At the ML-r2SCAN+rVV10 level, CsTh2Y3N6 in P-3m1, no. 164 shows a crystal density of 7.52 g cm⁻³. According to ML-r²SCAN, MgAu5Zn2 in Fmm2, no. 42 has a crystal density of 14.3 g cm⁻³. At the ML-r2SCAN+rVV10 level, RbLa2AgS4 in C2, no. 5 shows a crystal density of 4.63 g cm⁻³. According to ML-r²SCAN, NaAlIn2SiO7 in Pmm2, no. 25 has a crystal density of 4.84 g cm⁻³.